monoclinic Ga2Se3 (Cc, No. 9), point defect Ga_i / ML-r²SCAN+rVV10 with HSE06 band edges (remark: further charges may be stable) / trap level E_t − E_v (+1/0) 1.92 eV
RhTe2/1L-BiOBr junction / ML-r²SCAN+rVV10 with HSE06 band edges (remark: this method failed a lab check) / φ_Bn 0.23 eV
monoclinic HfTi2N4 (C2/m, No. 12) / ML-r2SCAN / estimated E_gap 0.53 eV
melt-quenched amorphous Te31Se29Si27Sb13 / ML-r²SCAN with HSE06's shift (remark: a learned potential made the glass; this method failed a lab check) / estimated Tauc optical gap 1.43 eV